Output of a DFT surrogate for materials that may not exist.

With ML-HSE06 with spin–orbit coupling, we obtain for In0.5Ga0.5As/GaAs0.5625P0.4375 on InP(001) (remark: this method failed a lab check) a hole barrier from the first layer into the second of -0.08 eV.

Calculations on the In0.125Al0.875P/germanium heterojunction, strained to Cd0.625Mg0.375S (110) with ML-HSE06 with spin–orbit coupling (remark: this method failed a lab check) yield a hole barrier from the first layer into the second of -1.44 eV.

With ML-HSE06 with spin–orbit coupling, we obtain for the InAs0.9375Sb0.0625/In0.375Al0.625As0.25Sb0.75 heterojunction, strained to In0.75Al0.25As (001) (remark: this method failed a lab check) a hole barrier from the first layer into the second of -0.27 eV.

With ML-HSE06 with spin–orbit coupling, we obtain for the copper/Zn0.25Cd0.25Mg0.5S heterojunction, strained to InP (001) (remark: this method failed a lab check) a hole barrier from the first layer into the second of 1.34 eV.

Calculations on Si0.28125Ge0.71875/Si0.75Ge0.25 on Si0.875Ge0.125(001) with ML-HSE06 with spin–orbit coupling (remark: this method failed a lab check) yield a hole barrier from the first layer into the second of 0.50 eV.

Calculations on the AlAs0.5625Sb0.4375/indium phosphide heterojunction, strained to InP (001) with ML-HSE06 with spin–orbit coupling (remark: this method failed a lab check) yield a hole barrier from the first layer into the second of 0.40 eV.

Calculations on the In0.125Ga0.875As/Al0.5Ga0.5As0.8125Sb0.1875 heterojunction, strained to InP (001) with ML-HSE06 with spin–orbit coupling (remark: this method failed a lab check) yield a hole barrier from the first layer into the second of 0.11 eV.

Calculations on Ge/AlAs0.3125Sb0.6875 on InP(110) with ML-HSE06 with spin–orbit coupling (remark: this method failed a lab check) yield a hole barrier from the first layer into the second of 0.51 eV.

With ML-HSE06 with spin–orbit coupling, we obtain for Ge0.96875Sn0.03125/Ge on Si0.25Ge0.75(110) (remark: this method failed a lab check) a hole barrier from the first layer into the second of 0.08 eV.

Calculations on the CdS0.6875Te0.3125/In0.1875Al0.8125As heterojunction, strained to InAs (001) with ML-HSE06 with spin–orbit coupling (remark: this method failed a lab check) yield a hole barrier from the first layer into the second of -0.46 eV.

With ML-HSE06 with spin–orbit coupling, we obtain for the gallium antimonide/Hg0.125Cd0.875S0.9375Se0.0625 heterojunction, strained to ZnSe (001) (remark: this method failed a lab check) a hole barrier from the first layer into the second of 2.08 eV.

With ML-HSE06 with spin–orbit coupling, we obtain for the AlP0.6875Sb0.3125/AlAs0.1875P0.625Sb0.1875 heterojunction, strained to GaAs0.6875P0.3125 (110) (remark: this method failed a lab check) a hole barrier from the first layer into the second of 0.26 eV.